A machine-learned model estimated all of the following values to approximate the stated functional; they are not calculations or measurements. Some random noise has been added.

The estimated HSE06 result for the pair binding energy (neutral charge states, negative if unbound) of a pair of adjacent defects in 1L MoS₂ comprising an adsorbed boron atom and one copper atom adsorbed on the sheet is 0.58 eV.
Entry for the antimony–zirconium complex (Sb_Mo–Zr_i) in molybdenite (MoS2) (P63/mmc): estimated HSE06 complex binding energy for neutral pair from neutral constituents (isolated defects minus complex) = 1.9 eV.
For one sulfur atom in place of a host Mo atom adjacent to an extra copper atom on the monolayer in 1L MoTe₂, the estimated HSE06 pair stabilization energy (energy saved by combining two neutral defects into a neutral complex) is 2.0 eV.
Estimated binding energy (energy cost of separating the pair) for neutral pair from neutral constituents for a defect pair of Co incorporated on the Ga sublattice and Pt incorporated on the In sublattice in CuAu-type In0.5Ga0.5As (compositionally ordered alloy) (estimated HSE06): 0.5 eV.
Checked the estimated HSE06 pair binding energy for neutral pair from neutral constituents (positive = bound) for N_i-N_O in cuprite (cuprous oxide) and got 1.0 eV.
Method: estimated HSE06; property: binding energy of the complex (neutral pair from neutral constituents, positive = bound); structure: a complex of a phosphorus atom occupying a sulfur lattice site and a silver interstitial in 2H-WS$_2$ (P6$_3$/mmc, No. 194); value: 1.6 eV.
The binding energy (positive if they attract) (between neutral defects) for a gold–hydrogen defect pair (Au_i–H_i) in C (Fd-3m, cubic), according to estimated HSE06, is about 2.5 eV.
Going by estimated HSE06, the pair binding energy (isolated defects minus complex) for neutral defects for the Ag_Al-Bi_O complex in alpha-alumina (R-3c) should be 3.01 eV.
For the pairing energy for neutral defects (energy cost of separating the pair) for P on Se's site next to interstitial Ru in zinc-blende ZnSe (F-43m), the estimated HSE06 value is about 2.6 eV.
With the estimated HSE06 functional, the E_bind (positive if bound) for neutral defects for the Br_S–Zn_i complex in zinc-blende ZnS works out to 0.24 eV.
With estimated HSE06, the neutral-pair binding energy (positive when the pair is more stable than its separate neutral parts) for an adsorbed hafnium atom adjacent to one zirconium atom in place of a host W atom in 1L WS₂ is 1.7 eV.
Our estimated HSE06 estimate of the E_b (energy released on pairing) for neutral pair from neutral constituents for interstitial Li next to interstitial Mo in 2H-WS2 (P63/mmc) is 0.48 eV.
According to estimated HSE06, the binding energy (energy cost of separating the pair) for neutral defects for aluminum in an interstitial position complexed with fluorine in an interstitial position in zinc-blende ZnS equals 4.6 eV.
Applied to Br on O's site next to Cl on O's site in Cu2O (Pn-3m), estimated HSE06 gives the complex binding energy (neutral defects, positive = bound) as about 0.1 eV.
Note on a complex of a Pd interstitial and a B interstitial in cuprite copper(I) oxide: binding energy (neutral defects, positive = bound) with estimated HSE06 is 2.8 eV.
The value we adopt for the estimated HSE06 binding energy (positive if they attract) (between neutral defects) of Mn on Al's site next to interstitial Zn in wurtzite AlN (P63mc) is about 2.36 eV.
Within the estimated HSE06 approximation, the association energy (positive means attraction) for neutral pair from neutral constituents for a Na_Si-V_N pair in β-Si3N4 takes the value about 5.7 eV.
The estimated HSE06 functional places the binding energy (separated minus paired, all defects neutral) for substitutional antimony on the Mo site paired with antimony on the Mo sublattice at nearest-neighbour distance in 1L MoTe₂ at 1.3 eV.
